Surrogate-model predictions for real and hypothetical materials

Task: estimate the ML-r2SCAN result for Sr3Au2Ga3 in Cmcm.
Answer: interband ε2 (1 eV) 28.6

Task: estimate the ML-r2SCAN result for Co13Ga9 in C2/m.
Answer: interband ε2 (3 eV) 11.2

Task: estimate the ML-r2SCAN and r2SCAN+rVV10 result for TlSe in I4/mcm.
Answer: highest polar longitudinal frequency 186 cm-1

Task: estimate the ML-r2SCAN result for Ac3Mg3Zn6Pt2Rh in Imm2.
Answer: density 8.46 g/cm³

Q: What does ML-r2SCAN give for AlSnPO6 in P312?
A: The hydrostatic bulk modulus is 239 GPa.

Q: What does ML-r2SCAN give for MnPdGe4 in I4/mcm?
A: The lead of parallel spins over the best other order is -43 meV per magnetic atom.

Q: What does ML-r2SCAN give for Zr2CO in R3m?
A: The density is 6.90 g/cm³.

Q: What does ML-r2SCAN give for LaGdSeS in Cmme?
A: The vibrational free energy (50 K) is 27.0 meV/atom.

Task: estimate the ML-r2SCAN+rVV10 with HSE06 band edges result for the SrO(100) (Fm-3m)/C(111) (Fd-3m) heterointerface, coincidence cell 2.
Answer: conduction offset (film less substrate) -0.51 eV

Q: What does ML-r2SCAN+U give for BaMgCo2F8 in P2/m?
A: The distance to the next conduction band of its spin is 0.05 eV.

Q: What does ML-r2SCAN+rVV10 give for CsMgZnCl5 in C2/c?
A: The cohesive energy with spin-orbit coupling is 3.28 eV/atom.

Task: estimate the ML-r2SCAN+rVV10 result for a Zr(0001) (P6_3/mmc)/Pt6Si5(001) (P2_1/m) junction.
Answer: shortest distance across 2.64 Å